Surrogate-model predictions

CuZn(110) deposited on CaMoO₄(001) by ML-predicted r2SCAN+rVV10 (remark: this method failed a lab check: a work of adhesion's change between two substrates) => work of separation W_sep 0.49 J/m^2
P6/mmm MgB₂(101̄0) deposited on P3̄1c Ti₃O(0001) by ML-predicted r2SCAN+rVV10 => work of separation W_sep 6.1 J/m^2
Pnma TiSi(210) deposited on Pnma SrIn₂O₄(001) by ML-predicted r2SCAN+rVV10 (remark: this method failed a lab check: work of separation) => work of separation W_sep 1.51 J/m^2
R3̄m MoB₂(101̄4) deposited on P4̄3m Cu₃TaS₄(100) by ML-predicted r2SCAN+rVV10 (remark: this method failed a lab check: work of separation) => work of separation W_sep 1.34 J/m^2
Im3̄m Li(111) deposited on Pmmn Cu₃Al(001) by ML-predicted r2SCAN+rVV10 => work of separation W_sep 2.03 J/m^2
P2₁/c Pt₅Se₄(001) deposited on Fd3̄m Si(111) by ML-predicted r2SCAN+rVV10 (remark: this method failed a lab check: work of separation) => work of separation W_sep 1.98 J/m^2
Fm-3m ZrB12(100) on Pm-3m TbMg(110) by ML-predicted r2SCAN+rVV10 => work of separation W_sep 3.19 J/m^2
C2/c SrAl₄O₇(100) deposited on P4₂/mnm MgF₂(101) by ML-predicted r2SCAN+rVV10 => work of separation W_sep 0.92 J/m^2
Pmmn Ag₃Sn(100) deposited on P6₃/mmc Zr₃Al₃C₅(0001) by ML-predicted r2SCAN+rVV10 => work of separation W_sep 2.09 J/m^2
Pnma PbCl₂(001) deposited on P3̄m1 CaMg₂As₂(0001) by ML-predicted r2SCAN+rVV10 => work of separation W_sep 0.78 J/m^2
P3̄m1 PtTe₂(0001) deposited on Pnma Co₂Si(001) by ML-predicted r2SCAN+rVV10 => work of separation W_sep 1.63 J/m^2
Fm3̄m ThN(100) deposited on I4/mcm Ba₃TiS₅(001) by ML-predicted r2SCAN+rVV10 (remark: this method failed a lab check: work of separation) => work of separation W_sep 0.92 J/m^2